About these data: all values are estimated by a machine-learned model of the named method and are neither calculated nor measured. Some random noise has been added.

For reference, the ML-estimated DFT-HSE06 E$_{b}$ (neutral pair from neutral constituents, energy cost of separating the pair) for chromium at the germanium position adjacent to the tantalum interstitial in zinc-blende Si$_{0.5}$Ge$_{0.5}$ (No. 216, compositionally ordered alloy) is 3.0 eV.
ML-estimated r2SCAN+rVV10 predicts the work of adhesion (energy per area to part the interface into relaxed surfaces, leaving the impurity where the energy is lower) for IrO2 (110) (rutile structure) covered first with C at 12.5 atoms per nm² and then with Pt (111) (remark: this method has passed no lab check, and failed one on pairs that react) to be about 2.72 J/m².
[ML-estimated DFT-HSE06] The binding energy of the complex for neutral pair from neutral constituents (positive = bound) for Se on As's site next to interstitial Li in zinc-blende GaAs (F-43m) is 0.1 eV.
For a defect pair of a substitutional gallium impurity and a hafnium interstitial (Ga_Ge–Hf_i) in α-Ge, the binding energy of the complex for neutral pair from neutral constituents (positive means attraction) expected from ML-estimated DFT-HSE06 is 1.1 eV.
[ML-estimated DFT-HSE06] The E_bind (neutral pair from neutral constituents, isolated defects minus complex) for the Ta–Mn complex (Ta_i–Mn_Zr) in zircon (ZrSiO4) is 8.97 eV.
The ML-estimated DFT-r2SCAN result for the relaxed work of separation of the Cu (001)/ZnO (10-10) (wurtzite structure) interface after the addition of an amount of O equivalent to 1/3 ML (remark: not checked against measurements) is 1.1 J/m².
Property: relaxed film-substrate work of separation; system: TiN (001) bonded to NiGe (210) (MnP structure) with Cl at a dose of 1.0e15 cm^-2 in between (remark: this method has passed no lab check, and failed one on pairs that react); ML-estimated r2SCAN+rVV10 value: about 0.8 J/m².
For P at a site normally held by Si at the TiAl2 (relaxed from COD 1528043)/Si (111) interface (remark: an idealized interface), ML-estimated DFT-r2SCAN gives the interfacial segregation energy as about -1.15 eV.
Evaluating the pairing energy (neutral pair from neutral constituents, positive if bound) for a defect pair of an interstitial molybdenum atom and a substitutional silicon impurity at the oxygen site in cubic Sc₂O₃ (Ia3̄, No. 206) with ML-estimated DFT-HSE06 gives about 3.8 eV.
The ML-estimated DFT-r2SCAN prediction for the best-site segregation energy (interface minus semiconductor interior) of the Zr5Ge3 (Mn5Si3 type)/Si (111) interface with one Fe atom in an interstitial position (remark: an idealized interface) is about -2.7 eV.
In ML-estimated DFT-r2SCAN, the bulk-to-interface transfer energy (dopant energy at the best interface site minus that in the semiconductor) associated with B on a host lattice site at an interface site in the Re (hcp)/SiGe (001) stack (remark: an idealized interface) is about -1.6 eV.
Method: ML-estimated DFT-r2SCAN; property: interface segregation energy (lowest-energy interface site minus semiconductor bulk site); structure: the Se-on-Si substitution in the interfacial region of a-Al0.6Hf0.4O1.7/SiGe (001) (remark: an idealized interface; a learned potential made the glass); value: -1.4 eV.
ML-estimated DFT-HSE06 | a pair made of substitutional N on the O site and interstitial Sc in hafnium oxide (Pca2₁) | Eb for neutral pair from neutral constituents (isolated defects minus complex) | about 4.0 eV
